Estimates, from a fitted model

For each compound: ML-estimated thermal conductivity [W/(m K)]; ML-estimated highest zone-center phonon frequency [cm⁻¹]
Gd<sub>2</sub>Te<sub>2</sub>Se = 1.2, 180
Dy2Co12P7 = 3.6, 440
SMgBi [No. 216] = 2.4, 300
Gd<sub>2.82</sub>Pb<sub>0.18</sub>Fe<sub>5</sub>O<sub>12</sub> = 3.9, 740
PdBr = 8, 240
Zr<sub>0.77</sub>V<sub>0.23</sub>NiBi = 2.3, 260
Hf<sub>3</sub>Ru<sub>3</sub>Sb<sub>4</sub> = 3.1, 240
LaAgCl4 = 0.64, 230